Estimated by a model fitted to DFT

4H-SiC, Ga_Si-Ge_C pair by estimated HSE06 → pair binding energy for a Fermi level at the conduction band's bottom -0.2 eV
InGaZnO4 (space group P2/m), B on Ga's site next to Ti on In's site, an ordered alloy by estimated HSE06 → energy gain upon B_Ga(+1) + Ti_In(+1) → B_Ga–Ti_In(+2) -0.2 eV
alpha-Al2O3 (space group R-3c), P_Al-Ni_i complex by ML-HSE06 → binding energy for E_F pinned at the conduction band's bottom 2.04 eV
HfZrO4 (space group Pc), In occupying one Zr site next to one N atom in place of a host O atom, an ordered alloy by estimated HSE06 → binding energy (attraction positive) for In_Zr(-1) + N_O(+1) → In_Zr–N_O(0) 0.47 eV
wurtzite GaN (space group P63mc), one Na atom in place of a host Ga atom and the Cu_Ga substitutional defect on neighbouring sites by ML-HSE06 → binding energy of the complex formed via Cu_Ga(-1) + Na_Ga(-2) → Cu_Ga–Na_Ga(-3) -0.52 eV
monoclinic HfO2, interstitial Mn atom next to the C interstitial by ML-predicted HSE06 → fixed-charge binding energy for C_i(+4) + Mn_i(+2) → C_i–Mn_i(+6) -1.33 eV